- amorphous Si51Sr26Hf23 oxide: ML-r2SCAN (remark: a learned potential made the glass) ε<sub>s</sub> 9.0
- amorphous Co85Na15 oxide: ML-r2SCAN (remark: a learned potential made the glass) ε<sub>s</sub> 12.4
- amorphous In62Zn31Ga7 oxide: ML-r2SCAN (remark: a learned potential made the glass) ε<sub>s</sub> 15.0
- amorphous HfO<sub>2</sub>–Al<sub>2</sub>O<sub>3</sub>–Nb<sub>2</sub>O<sub>5</sub>–SiO<sub>2</sub> (70.6 mol% HfO<sub>2</sub>, 10 mol% Al<sub>2</sub>O<sub>3</sub>, 7.6 mol% Nb<sub>2</sub>O<sub>5</sub>, 11.8 mol% SiO<sub>2</sub>): ML-r2SCAN (remark: a learned potential made the glass) ε<sub>s</sub> 15.9
- amorphous Sn54Zn32In14 oxide: ML-r2SCAN (remark: a learned potential made the glass) ε<sub>s</sub> 14.9
- amorphous SiO<sub>2</sub>–CaO–BaO (53 mol% SiO<sub>2</sub>, 24 mol% CaO, 23 mol% BaO): ML-r2SCAN (remark: a learned potential made the glass) ε<sub>s</sub> 9.2
- amorphous Al<sub>2</sub>O<sub>3</sub>–La<sub>2</sub>O<sub>3</sub>–Li<sub>2</sub>O–CaO (72.1 mol% Al<sub>2</sub>O<sub>3</sub>, 10.6 mol% La<sub>2</sub>O<sub>3</sub>, 9.6 mol% Li<sub>2</sub>O, 7.7 mol% CaO): ML-r2SCAN (remark: a learned potential made the glass) ε<sub>s</sub> 10.5
- amorphous Ti<sub>0.46</sub>Zr<sub>0.28</sub>Si<sub>0.26</sub>O<sub>0.8</sub>N<sub>0.8</sub>: ML-r2SCAN (remark: a learned potential made the glass) ε<sub>s</sub> 24.1